Surrogate-model predictions

Formula  Method  Remark  Work of separation [J/m²]
tetragonal Ta2B(101)/orthorhombic RuP2(010) junction  surrogate r²SCAN+rVV10  this method failed a lab check: work of separation  3.62
Cu(001) bonded to diamond-type C(001)  surrogate r²SCAN+rVV10  this method failed its lab check  2.62
orthorhombic CrB(111)/hexagonal AlN(10-10) junction  surrogate r²SCAN+rVV10  this method failed a lab check: work of separation  2.08
cubic SiC2N4(100)/yellow TlI(001) junction  surrogate r²SCAN+rVV10  -  0.3
CuAu(101) bonded to Mg-ended MgB2(0001)  surrogate r²SCAN+rVV10  this method has passed no lab check, and failed one on pairs that react  2.77
cubic LaPd3(110)/orthorhombic CrB(010) junction  surrogate r²SCAN+rVV10  -  3.58
MAX-phase Zr2InN(0001)/layered LiNbO2(0001) junction  surrogate r²SCAN+rVV10  this method failed a lab check: work of separation  1.03
tetragonal Ta2Si(101)/trigonal AgScSe2(10-12) junction  surrogate r²SCAN+rVV10  this method failed a lab check: work of separation  2.04
hexagonal Nb3Se4(10-10)/trigonal Sm2O2S(0001) junction  surrogate r²SCAN+rVV10  this method failed a lab check: work of separation  1.18
hexagonal NbN(10-10)/hexagonal perovskite Ba5Ta4O15(0001) junction  surrogate r²SCAN+rVV10  this method failed a lab check: work of separation  0.55
bcc Cr(110)/cubic TiPtGe(110) junction  surrogate r²SCAN+rVV10  this method failed a lab check: work of separation  4.02
tetragonal Pt2Si(101)/hexagonal Sc5Si3(0001) junction  surrogate r²SCAN+rVV10  -  3.38
trigonal AlPO4(10-10)/orthorhombic CsS(101) junction  surrogate r²SCAN+rVV10  -  0.46
tetragonal NbRu(101)/stannite-type Cu2CdSnTe4(101) junction  surrogate r²SCAN+rVV10  this method failed a lab check: work of separation  2.54
face-centered cubic Pb(100)/spinel MgSc2S4(100) junction  surrogate r²SCAN+rVV10  this method failed a lab check: work of separation  0.51
cubic TaN(100)/cubic LuMg(111) junction  surrogate r²SCAN+rVV10  -  2.47
tetragonal Ta4N5(100)/bct In(110) junction  surrogate r²SCAN+rVV10  -  1.53
orthorhombic Ir2Si(001)/tetragonal TaRu(111) junction  surrogate r²SCAN+rVV10  -  5.56
FeB-type TiB(001)/proustite Ag3AsS3(11-20) junction  surrogate r²SCAN+rVV10  this method failed a lab check: work of separation  3.13
hexagonal Mg(0001)/anti-ThCr2Si2-type La2BiO2(103) junction  surrogate r²SCAN+rVV10  -  0.94
F-43m InP(100) on Amm2 KNbO3(100)  surrogate r²SCAN+rVV10  -  0.68
monoclinic HfTe3(001)/cubic PbS(100) junction  surrogate r²SCAN+rVV10  this method failed a lab check: work of separation  0.39
P63/mmc Ti2GaC(10-10) on P42/mnm ZnF2(110)  surrogate r²SCAN+rVV10  this method failed a lab check: work of separation  1.37
body-centered cubic Na(110)/tetragonal Bi2O2Te(103) junction  surrogate r²SCAN+rVV10  this method failed a lab check: work of separation  0.92
cubic Ca(110)/cubic CsF(100) junction  surrogate r²SCAN+rVV10  this method failed a lab check: work of separation  0.47
Sr(001) bonded to ZnWO4(010)  surrogate r²SCAN+rVV10  this method failed a lab check: a work of adhesion's change between two substrates  1.36
body-centered cubic Nb(100)/layered perovskite Ca3Ti2O7(100) junction  surrogate r²SCAN+rVV10  this method failed a lab check: work of separation  1.88
Ni(001) bonded to Sr-ended SrZrO3(010)  surrogate r²SCAN+rVV10  this method failed a lab check: a work of adhesion's change between two substrates  1.45
hexagonal YB2(11-20)/cubic GeTe(100) junction  surrogate r²SCAN+rVV10  this method failed a lab check: work of separation  2.12
P-3m1 MgAl2C2(0001) on P63/mmc InGaO3(0001)  surrogate r²SCAN+rVV10  -  1.53
P63/mmc Re(0001) on Cmcm InI(010)  surrogate r²SCAN+rVV10  this method failed a lab check: work of separation  1.26
orthorhombic YGe(111)/tetragonal Ta2Se(001) junction  surrogate r²SCAN+rVV10  -  0.73